Au1 Pt1 Sn2 [P4̄m2, No. 115]; ML-r2SCAN; incompressibility: 109 GPa
YAg on 3C-SiC(001); ML-r2SCAN; energy per unit interface area: 1.4 J/m²
GaAs₀.₁₂₅P₀.₅₆₂₅Sb₀.₃₁₂₅/HgMgS (12.5% Hg) heterojunction, pseudomorphic on Al₀.₃₇₅Ga₀.₆₂₅P(001); ML-HSE06+SOC (remark: this method failed a lab check); ΔE_c (Hg₀.₁₂₅Mg₀.₈₇₅S relative to GaAs₀.₁₂₅P₀.₅₆₂₅Sb₀.₃₁₂₅): -0.1 eV
Ta3NbTl2Se8 [Pmc21]; ML-r2SCAN; formation energy: -0.9 eV atom⁻¹
amorphous Si73Na27 oxide; ML-r2SCAN (remark: a learned potential made the glass); static dielectric constant ε_0: 5.1
RuAl(110) on a Li₂O(110) substrate; ML-r²SCAN+rVV10 (remark: this method failed a lab check); interface separation energy: 1.3 J/m²
Na(110) on a zinc blende-type SiC(110) substrate; ML-r²SCAN+rVV10 (remark: this method failed a lab check); interface separation energy: 1.3 J/m²
orthorhombic perovskite lead zirconium oxide [Pbam, No. 55], interstitial iron; an ML model of the study of a defect (r²SCAN, against HSE06's band edges) (remark: further charges may be stable); ΔH_f of the defect at E_F = E_VBM + E_g/2 in its most favorable growth limit: 1.8 eV
Nb3 O6 Ti1 [R3̄, No. 148]; ML-r²SCAN+rVV10; predicted band gap: 0.7 eV
amorphous Ge₀.₅₅Te₀.₃₄Se₀.₁₁; ML-r²SCAN+rVV10 (remark: a learned potential made the glass); mass density (ρ): 5.4 g/cc
interface between Lu₀.₆Si₀.₄O₁.₇ and single-layer WS₂; ML-r²SCAN with hybrid band edges (remark: a learned potential made the glass; this method failed a lab check); conduction-band offset ΔE_c (Lu₀.₆Si₀.₄O₁.₇ relative to WS₂): 2.5 eV
Zr2TlRh2W2O12 [R3m]; ML-r2SCAN; rigidity modulus: 97 GPa